Estimates from a network trained on simulations for materials that may not exist (not first-principles results):

Q: What does ML-HSE06 hybrid DFT give for a manganese atom occupying an yttrium lattice site in Y2S3 (yttrium sulfide) (C2/m) (remark: further charges may be stable)?
A: The transition level above valence band (0/-1) is 0.95 eV.

Q: What does ML-r2SCAN with HSE06 band edges give for a N_P center in cadmium diphosphide (C2/c) (growth conditions most conducive to defect formation) (remark: further charges may be stable)?
A: The formation energy with Fermi level in mid gap is 1.71 eV.

Q: What does ML-r2SCAN+rVV10 give for a-La0.5Pb0.43Zn0.07O1.25 (remark: a learned potential made the glass)?
A: The density is 7.08 g/cm³.

Task: estimate the ML-r2SCAN+U result for Cr3O8Sn3 (Cm) (temperature: 300 K).
Answer: isotopically pure lattice thermal conductivity 6.7 W/(m K)

Task: estimate the ML-r2SCAN with HSE06's shift result for a-Sb0.76S0.18Te0.06 (remark: a learned potential made the glass; this method failed a lab check).
Answer: predicted Tauc gap 0.30 eV

Q: What does ML-r2SCAN meta-GGA give for Co0.81Hf0.19 metallic glass (remark: a learned potential made the glass)?
A: The formation energy is -0.05 eV/atom.

Task: estimate the ML-r2SCAN+rVV10 result for the (011) C4H20N18O2 surface (P-1).
Answer: ionization energy 6.17 eV

Task: estimate the ML-r2SCAN+rVV10 with HSE06 band edges result for the rhombohedral Sb2Te3 (0001)/cubic CdF2 (110) heterojunction.
Answer: valence offset (film less substrate) 3.66 eV